These calculated values have been blurred a little, so none is exact

approximate HSE06 run on HfZrO4 in Pc, W on the Hf site next to the Zr vacancy, an ordered alloy (remark: the host may rearrange around W_Hf–v_Zr(+1); the host may rearrange around v_Zr(-1); v_Zr can rearrange into a lower defect; a level of W_Hf–v_Zr may be missing) finished: binding energy (positive if they attract) (W_Hf(+2) + v_Zr(-1) → W_Hf–v_Zr(+1)) = 0.85 eV